Estimates for ideal, clean interfaces

Compound; Theory; Remark; Interfacial work of separation [J/m^2]
cubic FeRh (110) on a cubic SnF3 (100) substrate; ML-r2SCAN+rVV10; this method failed a lab check: work of separation; 0.6
orthorhombic ScSi (111) on an orthorhombic InVO4 (010) substrate; ML-r2SCAN+rVV10; this method failed a lab check: work of separation; 1.76
hcp Os (0001) on a rhombohedral RbTmS2 (0001) substrate; ML-r2SCAN+rVV10; this method failed a lab check: work of separation; 0.41
bcc Nb (100) on an α-Th (111) substrate; ML-r2SCAN+rVV10; -; 3.21
tetragonal VNi3 (101) on a cubic Laves phase ZrW2 (110) substrate; ML-r2SCAN+rVV10; -; 5.77
R-3c Ga2O3(0001) on F-43m GaSb(100); ML-r2SCAN+rVV10; -; 1.01
cubic LaCd (110) on a face-centered cubic Ag (100) substrate; ML-r2SCAN+rVV10; -; 2.02
film of Zr (0001) on SnO2 (100); ML-r2SCAN+rVV10; this method failed a lab check: a work of adhesion's change between two substrates; 5.53
film of La (001) on quartz-structured GeO2 (0001); ML-r2SCAN+rVV10; this method failed a lab check: a work of adhesion's change between two substrates; 2.23
hexagonal NbN (10-11) on an orthorhombic NiGe (001) substrate; ML-r2SCAN+rVV10; -; 2.98
perovskite Ti3AlN (110) on a cubic BAs (110) substrate; ML-r2SCAN+rVV10; this method failed a lab check: work of separation; 3.35
fcc Au (100) on an orthorhombic Hf3AlN (021) substrate; ML-r2SCAN+rVV10; -; 4.1
B20 PdGa (100) on a face-centered cubic Ag (111) substrate; ML-r2SCAN+rVV10; -; 2.03
D8m V5Si3 (100) on a tetragonal Nb5Se4 (100) substrate; ML-r2SCAN+rVV10; -; 1.86
bcc V (110) on a tetragonal LaOF (100) substrate; ML-r2SCAN+rVV10; this method failed a lab check: work of separation; 1.72
cubic ZnSe (100) on a hexagonal KSnAs (10-10) substrate; ML-r2SCAN+rVV10; -; 0.58
P63/mmc Ru(10-10) on Cmcm YGe(010); ML-r2SCAN+rVV10; -; 4.1
tetragonal ZrAl3 (001) on a cubic FeCo (110) substrate; ML-r2SCAN+rVV10; -; 3.9
hexagonal NiSb (0001) on a rhombohedral Bi (0001) substrate; ML-r2SCAN+rVV10; -; 1.48
rutile IrO2 (100) on a cubic MgSe2 (110) substrate; ML-r2SCAN+rVV10; this method failed a lab check: work of separation; 1.81
RuAl(110) on OsO2(101) (rutile structure); ML-r2SCAN+rVV10; this method has passed no lab check, and failed one on pairs that react; 3.21
TaN (10-11) [P-6m2] on a tetragonal CrO2 (100) substrate; ML-r2SCAN+rVV10; -; 3.87
L12 VIr3 (100) on a trigonal Co2AlSi2 (01-11) substrate; ML-r2SCAN+rVV10; -; 5.55
I4/mcm Zr2Ni(110) on Pn-3m SiC2N4(111); ML-r2SCAN+rVV10; this method failed a lab check: work of separation; 2.36